Predictions of a model fitted to DFT for real and hypothetical materials

P [Cmce, no. 64], single manganese impurity atom by ML-r2SCAN+rVV10 → heat of solution from its element 0.64 eV
a-SiZrO4 on top of SiGe by ML-r2SCAN with hybrid band edges (remark: a learned potential made the glass; this method failed a lab check) → electron barrier 2.28 eV
CuHfS4Zr [Imma, no. 74] by ML-DFT-r2SCAN → bulk modulus 91 GPa
InNbO4 [P2/c, no. 13], point defect In_Nb, Δμ at the growth limit of lowest defect ΔHf by ML-r2SCAN with HSE06 band edges (remark: further charges may be stable) → formation energy with Fermi level in mid gap 1.54 eV